amorphous Al0.35Y0.31Si0.17Mg0.17O1.5 / ML-r²SCAN (remark: a learned potential made the glass) / estimated bandgap energy with band tails included 4.29 eV
ErFeGa2(010) (Cmcm) / ML-r²SCAN / workfunction 3.09 eV
Hf25Ti3Co6Pd3(10-10) (P63/mmc) / ML-RPBE / *OH adsorption energy ΔE from RPBE -2.36 eV
DyTaAs2Se (P3m1) / ML-r²SCAN / heat of formation -1.06 eV/atom
HfFeSi3 (P63/mmc) / ML-r²SCAN / plasma frequency 2.33 eV
GaY3N4 (P1) / ML-r2SCAN+rVV10 / bulk modulus 152 GPa
B19Ti81 glass / ML-r²SCAN (remark: a learned potential made the glass) / energy of formation from the elements -0.12 eV/atom
CuPd(110) on LaScO3(001) (orthorhombic perovskite structure) / ML-r2SCAN+rVV10 (remark: this method failed a lab check) / work of interfacial separation per unit area 1.44 J/m2
AgPt2(PO4)(P2O7) (P-1) / ML-r²SCAN / bulk modulus 70 GPa
CaSrSn (Cmcm) / ML-r²SCAN / resistivity ρ at 300 K 73 μΩ cm
a-Si0.6La0.4O1.8 deposited on SiGe3 / ML-r2SCAN with hybrid band edges (remark: a learned potential made the glass; this method failed a lab check) / electron injection barrier 3.31 eV
stack with a mixed oxide of gallium (75%) and carbon (25%) between amorphous SiO2 and amorphous HfO2 / ML-r²SCAN (remark: a learned potential made the glass; this method failed a lab check; the HfO2 is largely crystalline) / threshold-voltage change (ΔVTH) 0.055 V
VF3·6H2O (P21/c) / ML-HSE06 / estimated bandgap energy 3.83 eV
Zn2InGa3Si4 (P-4m2) / ML-r²SCAN / shear elastic modulus 34.1 GPa
CdGaAsSe(0001) (R3m) / ML-BEEF-vdW, on RPBE's structures / OH adsorption energy (BEEF-vdW) 0.44 eV
C2/c MgGeO3(110) on Pmmn CrSBr(001), fit 2 / ML-r2SCAN+rVV10 with HSE06 band edges / valence band offset of MgGeO3 with respect to CrSBr -0.98 eV
AgMg2GaS4 (I-42m) / ML-r²SCAN / ε∞ 4.77
junction between In0.8125Ga0.1875As and In0.75Al0.25P, pseudomorphic on InP(001) / ML-HSE06+SOC (remark: this method failed a lab check) / conduction band offset of In0.75Al0.25P with respect to In0.8125Ga0.1875As 0.77 eV
HfZnAsN (P4/nmm), vacancy-mediated Hf self-diffusion, ion charge: 3, path: the easiest / ML-HSE06 on a learned potential's paths / migration energy 2.43 eV
Mn(C4O4)(OH)·3H2O (P-1) / ML-r2SCAN+U+rVV10 / hole eff. mass 9.2 m_e
Ca3Y6Al3In5Pt16 (P21/c) / ML-r²SCAN / heat of formation -1.10 eV/atom
NaAcBe2H8 (P-3) / ML-r²SCAN / estimated bandgap energy 4.51 eV
amorphous Al0.47Hf0.38Si0.15O1.765 / ML-r²SCAN (remark: a learned potential made the glass) / total dielectric constant (electronic + ionic) 11.4
V(110) on WO3(001) (monoclinic tungsten trioxide structure) / ML-r2SCAN+rVV10 with HSE06 band edges / n-type barrier height -0.01 eV